Learned estimates of DFT results for materials that may not exist (not first-principles results)

## PdSn4As2 [C2/m, #12]
ML-r²SCAN+rVV10 results
D_calc: 6.77 g/cm³